Rough figures, taken from calculations and perturbed at random.

We consider diffusion of interstitial Cu in BeO (P63mc, wurtzite, 1+ charge state), for which the approximate r²SCAN migration barrier (within the (0 0 1) plane) is 0.40 eV.
For reference, the approximate r2SCAN+rVV10 work of separation for CuPd (110) deposited on N-ended TaN (11−21) (ε-TaN type) is 3.2 J/m².
The table lists the approximate r2SCAN+rVV10 with HSE06 band edges valence offset (film less substrate) for the Amm2 BaTiO3 (100)/F-43m SiC (110) heterojunction as -2.0 eV.
As for Cu as an interstitial at the interface of GaP on Si(001) (1.69×10¹⁴ per cm²), the partition energy (inside GaP less inside Si) with approximate HSE06 comes out at about 0.8 eV.
What does approximate HSE06 give for the binding energy (positive if they attract) (between neutral defects) of the F–Sn complex (FO–SnSi) in alpha-quartz SiO2 (P3221) (remark: the host may rearrange around F_O(0))? 2.2 eV.
The short answer is that the approximate r²SCAN migration barrier (in all three dimensions) for diffusion of interstitial He in Ta (Im-3m, bcc) is about 0.4 eV.
Based on approximate PBE0, the transition level above valence band (+1/0) for the C–vacancy complex (CB–VN) in c-BN (remark: C_B–v_N can rearrange into a lower defect) is estimated at about 3.85 eV.
Here the hole barrier from the first layer into the second for the Zn0.5625Mg0.4375S0.6875Se0.3125/ZnSe interface on ZnSe(001) is given by approximate HSE06 + SOC as about -0.75 eV.
Evaluating the upper bound on the migration barrier (in all three dimensions) for diffusion of interstitial Ti in LaAlO3 (R-3c, rhombohedral, 2+ charge state) (remark: At the highest saddle the closed shell isn't the lowest electronic state; If the spin changes on the way, to 2 unpaired electrons, the barrier in r2SCAN could be as low as 0.64 eV; If the spin changes on the way, to 2 unpaired electrons, the barrier in HSE06 could be as low as 0.59 eV) with approximate r²SCAN gives 1.51 eV.
Entry for diffusion of interstitial Sb in ZnO (3+ charge state) (remark: In r2SCAN a form with the displaced host atom further from the guest, or the host further rearranged, lies up to 0.3 eV below the lowest compact form): approximate r²SCAN upper bound on the migration barrier (in all three dimensions) = about 0.91 eV.
